Machine-learning estimates for known or invented materials.

ML-r2SCAN+rVV10 with HSE06 band edges run on AuAsS4 (P-1), interstitial Au, in the growth that favours it most (remark: further charges may be stable) finished: formation energy ΔEf with the Fermi level at the center of the bandgap = 0.96 eV
ML-RPBE run on (301) tetragonal AgMg7 surface (I4/mmm) finished: WF = 3.69 eV
ML-r2SCAN run on SrCaSc2O5 (C2/m) finished: estimated band gap = 3.47 eV
ML-r2SCAN run on FrH (Pm-3m) finished: hole effective mass = 0.55 m₀